Properties predicted by machine learning for known or invented materials (not simulated directly):

[ML-r²SCAN+rVV10] P6_3mc GaN(11-20)/Fm-3m Rb2S(110) stack: closest atomic contact across the interface = 2.4 Å
[ML-HSE06] WSm2O6 [P2_12_12_1] (remark: 4f levels left out): predicted direct band gap = 5.0 eV
[ML-r²SCAN] Ir2PtTiSr [I-4m2]: L* (CIELAB colour) = 76
[ML-r²SCAN+rVV10] MoBa2O [Cmcm]: reflectivity at 550 nm = 41 %
[ML-r²SCAN+rVV10] BiCa2Ba2AsO [I4mm]: phonon free energy at 1000 K = -448 meV per atom
[ML-r²SCAN] InMoAu2 [Fm-3m]: mass density = 14 g/cc
[ML-r²SCAN] GaBO3 [C2]: largest longitudinal component of the piezoelectric stress tensor in any direction = 0.4 C/m2
[ML-r²SCAN] BaIn2Ga [Amm2]: C_abs/V of a small sphere in water (400–700 nm) = 13 μm²/μm³
[ML-r²SCAN] Sr2Au4In3Mg [P-4m2]: reflectivity at 650 nm = 70 %
[ML-r²SCAN+rVV10] NaRbFrSb [P-3m1]: net magnetic moment μ = 0.00 μB/atom
[ML-r²SCAN] AlAuCaSr [Amm2]: DOS(E_F) = 0.7 per eV per atom
[ML-r²SCAN+rVV10] glassy Hf17.9Ta9.6Nb2.6Zn1.9O68.1 (remark: a learned potential made the glass): mean bond length ⟨d⟩ = 2.06 Å
[ML-HSE06 + spin-orbit coupling] AlAs/In0.4375Al0.0625Ga0.5P heterostructure on GaAs(001): predicted energy gap of AlAs = 2.0 eV
[ML-r²SCAN] Al3CuTa2(12-32) slab [R-3m]: mean of the two principal surface stresses (tension positive) = 2.5 N/m
[ML-r²SCAN and HSE06] Y5Gd3O12 [P1]: clamped-ion polarisability = 34 Å³ per formula unit
[ML-r²SCAN] HgPtF7 [P2_1/c]: predicted dE_g^dir/d ln V = 0.2 eV